Estimated by a model fitted to DFT

| formula | method | remark | work per unit area to separate the interface into two free surfaces [J m⁻²] |
|---|---|---|---|
| P63/mcm Zr5Si3(10-10) on Pnma Co2Si(100) | ML-predicted r²SCAN+rVV10 | - | 5.06 |
| SrZnO₂(100) [Pnma] covered by HfSi(001) [Pnma] | ML-predicted r²SCAN+rVV10 | this method failed a lab check: work of separation | 1.06 |